A fitted model's guesses for materials that may not exist

With ML-r²SCAN, we obtain for NaTlGe2O6 (P21) a high-frequency dielectric constant of 3.69.

With ML-HSEsol, we obtain for Ag₃NbSe₄ (P4̄3m, #215) a high-frequency dielectric constant of 5.08.

Calculations on InS (indium monosulfide) (P6₃mc, #186) with ML-r²SCAN yield a high-frequency dielectric constant of 6.17.

With ML-r²SCAN+U and HSE06, we obtain for FeTa2O6 (P42/mnm) a high-frequency dielectric constant of 4.90.

With ML-r²SCAN, we obtain for B7O3N5 (R3m) an electronic dielectric permittivity εel (r2SCAN meta-GGA) of 3.57.

Calculations on Ca₄ZrGaClO₇ (Pm, #6) with ML-HSE yield a high-frequency dielectric constant of 3.37.

With ML-HSE, we obtain for Na₂TiO₃ (C2/c, #15) a high-frequency dielectric constant of 3.04.

Calculations on ordered Hg₀.₅Zn₀.₅Te (I4̄2d, #122) with ML-r²SCAN and r²SCAN+rVV10 yield a high-frequency dielectric constant of 10.3.

Calculations on BaCrSn6Pb2O20 (Cmcm) with ML-r²SCAN yield a high-frequency dielectric constant of 4.75.

With ML-HSE, we obtain for BaPbTi₂O₆ (P6₃mc, #186) a high-frequency dielectric constant of 5.33.

With ML-r²SCAN, we obtain for MgAl₂Te₄ (I4̄, #82) an electronic dielectric permittivity εel (r2SCAN meta-GGA) of 6.31.

Calculations on SbSF (P3m1, #156) with ML-r²SCAN yield an electronic dielectric permittivity εel (r2SCAN meta-GGA) of 6.78.